Estimates for ideal, clean interfaces

Compound, Method, Work of separation [J/m²]
Pd₄S(110)/Hf(0001) interface, ML-predicted r2SCAN+rVV10, 4.97